| Crystal | Theory | Remark | Electron barrier height [eV] |
|---|---|---|---|
| GaN(10-10) with a TiN overlayer | ML-r2SCAN with HSE06 band edges | this method failed a lab check | 0.68 |
| Si(001) with an Y5Sn3 overlayer, with interfacial Se | ML-r2SCAN with HSE06 band edges | this method failed a lab check | 0.16 |
| InGaAs2(001) with a TiAl3 overlayer | ML-r2SCAN with HSE06 band edges | this method failed a lab check | -0.19 |
| AlP(001) with a Cr3Ga overlayer | ML-r2SCAN with HSE06 band edges | this method failed a lab check | 0.66 |
| c-BN(110) with a VNi2Ga overlayer | ML-r2SCAN with HSE06 band edges | this method failed a lab check | 2.92 |
| Fe5Si3 on ZnO(000-1) | ML-r2SCAN with HSE06 band edges | this method failed a lab check | -0.19 |
| GaN(10-10) with a Ni2Si overlayer | ML-r2SCAN with HSE06 band edges | this method failed a lab check | 0.95 |
| CdTe(110) with a ScCu overlayer | ML-r2SCAN with HSE06 band edges | this method failed a lab check | -0.11 |
| Si(111) with a TiNi2Ga overlayer, with interfacial As | ML-r2SCAN with HSE06 band edges | this method failed a lab check | 0.31 |
| AlP(001) with a ZrPd3 overlayer | ML-r2SCAN with HSE06 band edges | this method failed a lab check | 0.70 |
| Zr2Si on AlGaSb2(001) | ML-r2SCAN with HSE06 band edges | this method failed a lab check | 0.50 |
| InGaAs2(001) with an IrGa overlayer | ML-r2SCAN with HSE06 band edges | this method failed a lab check | -0.05 |
| 4H-SiC(000-1) with a La5Si3 overlayer | ML-r2SCAN with HSE06 band edges | this method failed a lab check | 2.05 |
| AlP(110) with a ScCo overlayer | ML-r2SCAN with HSE06 band edges | this method failed a lab check | 0.42 |
| PtIn2 on CdTe(001) | ML-r2SCAN with HSE06 band edges | this method failed a lab check | 0.33 |
| c-BN(110) with a HfN overlayer | ML-r2SCAN with HSE06 band edges | this method failed a lab check | 3.15 |